Predictions of a model fitted to DFT for known or invented materials (not simulated directly).

We ran ML-r2SCAN on Pt2Zn intermetallic (space group No. 12) and found that its interband ε2 at 0.5 eV is 73.
We ran ML-r2SCAN on Sc7SiS5 (space group No. 140) and found that its interband ε2 at 0.5 eV is 71.
We ran ML-r2SCAN on ordered In0.5Ga1.5AgAsPd8 (space group No. 157) and found that its interband ε2 at 0.5 eV is 78.
We ran ML-r2SCAN on Fe8Ga2Mn8Zr3Tb3 (space group No. 71) and found that its interband ε2 at 0.5 eV is 69.
We ran ML-r2SCAN on Y3RhIn3Sn2 (space group P-62m) and found that its interband ε2 at 0.5 eV is 9.1.
We ran ML-r2SCAN on scandium rhodium germanide (Sc2Rh5Ge) (space group No. 55) and found that its interband ε2 at 0.5 eV is 69.
We ran ML-r2SCAN on Sr6NiGa5 (space group Immm) and found that its interband ε2 at 0.5 eV is 70.
When LaZn2Ni2 intermetallic (space group No. 139) is calculated with ML-r2SCAN, the interband ε2 at 0.5 eV is 70.